CsSmTe₂ (R3̄m)
functional: ML-r2SCAN+rVV10
maximum ω_LO(Γ): 158 cm-1

FrCu₂Cl₃ (Cmcm)
functional: ML-r2SCAN+rVV10
energy spacing of the two uppermost valence bands: 0.004 eV

Au₄ZnAl₃ (Pmma)
functional: ML-DFT-r2SCAN
unscreened intraband plasma energy: 6.77 eV

Y₂Ir₃ZnRu₄ (P4̄m2)
functional: ML-DFT-r2SCAN
L*: 83.4

BiZrSbO₆ (P4₂nm)
functional: ML-r2SCAN+U shifted to the HSE06 gap
photovoltaic efficiency limit of a 0.5 μm film from direct optical transitions: 0.2 %

CsNb₂Mn₉ (P6₃/mcm)
functional: ML-DFT-r2SCAN
transverse speed of sound: 2.72 km s⁻¹

Pd₅As₃ (P2₁/m)
functional: ML-DFT-r2SCAN
550 nm reflectance: 56.2 %

Sc2BiTe (Pbcm)
functional: ML-r2SCAN+rVV10
Young's modulus E: 100 GPa

amorphous Ge41P20Se24Ta15
functional: ML-r2SCAN+rVV10
remark: a learned potential made the glass
mean coordination number (MCN): 4.4

Fe3Ge (Fm-3m), neutral Fe vacancy, Fe-rich
functional: ML-DFT-r2SCAN
change in total magnetic moment: -1.34 Bohr magnetons

Ti₆SrFe₅ (Immm)
functional: ML-DFT-r2SCAN
daylight transmittance of a 10 nm film: 24.1 %

KMgAlH6 (Imma)
functional: ML-r2SCAN shifted to the HSE06 gap
E_onset (direct absorption, α = 10/μm): 5.58 eV

Nb₂ZnIn (I4/mmm)
functional: ML-DFT-r2SCAN
daylight transmittance of a 10 nm film: 23.4 %

Sr3Co2Si4O14 (C2/c)
functional: ML-r2SCAN+U
energy separation to the next valence band of the same spin: 0.005 eV

SbAl₂F₉ (P321)
functional: ML-DFT-r2SCAN
optical index n: 1.495

MgRhO₃ (I4/mcm)
functional: ML-DFT-r2SCAN
ε″ (interband, 0.75 eV): 7.3